Machine-learning estimates, not calculations

When an orthorhombic Cr3C2(100)/B1 ErAs(100) stack is calculated with surrogate r²SCAN+rVV10, the interface separation energy is 2.6 J/m^2. When a rhombohedral La4Ti3O12(0001)/hexagonal K3P(10-10) stack is calculated with surrogate r²SCAN+rVV10, the interface separation energy is 1.2 J/m^2. We ran surrogate r²SCAN+rVV10 on an orthorhombic ScSi(010)/orthorhombic Bi2TeO6(010) stack (remark: this method failed a lab check: work of separation) and found that its interface separation energy is 3.1 J/m^2. We ran surrogate r²SCAN+rVV10 on a monoclinic Cu6Sn5(001)/tetragonal Sn(101) stack and found that its interface separation energy is 1.6 J/m^2. We ran surrogate r²SCAN+rVV10 on an orthorhombic LaScO3(001)/ilmenite-type CaSnO3(10-14) stack and found that its interface separation energy is 2.2 J/m^2. When a monoclinic NbSb2(20-1)/cubic GeTe(110) stack is calculated with surrogate r²SCAN+rVV10 (remark: this method failed a lab check: work of separation), the interface separation energy is 0.6 J/m^2. We ran surrogate r²SCAN+rVV10 on the wolframite-structured InTaO4(−111)–Ba(110) interface (remark: this method failed a lab check: a work of adhesion's change between two substrates) and found that its work of interfacial separation per unit area is 2.4 J/m^2. When a tetragonal Zr2Si(001)/rhombohedral NaErS2(0001) stack is calculated with surrogate r²SCAN+rVV10 (remark: this method failed a lab check: work of separation), the interface separation energy is 1.3 J/m^2. We ran surrogate r²SCAN+rVV10 on a tetragonal CuAlS2(110)/cubic ZnTe(110) stack and found that its interface separation energy is 0.3 J/m^2. We ran surrogate r²SCAN+rVV10 on an orthorhombic ScSi(010)/hexagonal WC(11-20) stack and found that its interface separation energy is 3 J/m^2. We ran surrogate r²SCAN+rVV10 on a rhombohedral RbTmO2(10-11)/cubic NaF(100) stack and found that its interface separation energy is 0.3 J/m^2. When a MAX-phase Ti2GaN(0001)/rhombohedral RbSmO2(0001) stack is calculated with surrogate r²SCAN+rVV10 (remark: this method failed a lab check: work of separation), the interface separation energy is 0.4 J/m^2. We ran surrogate r²SCAN+rVV10 on a hexagonal ScB2(10-11)/MAX-phase Zr2InN(10-10) stack and found that its interface separation energy is 1.7 J/m^2. When a face-centered cubic Pd(111)/cubic LaNi2(111) stack is calculated with surrogate r²SCAN+rVV10, the interface separation energy is 3.7 J/m^2. When a monoclinic ZrSe3(001)/tetragonal Sr3Ti2O7(001) stack is calculated with surrogate r²SCAN+rVV10, the interface separation energy is 0.4 J/m^2. We ran surrogate r²SCAN+rVV10 on Cmcm ZrSi2(001) on I4/mmm SrO2(001) (remark: this method failed a lab check: work of separation) and found that its interface separation energy is 3.6 J/m^2.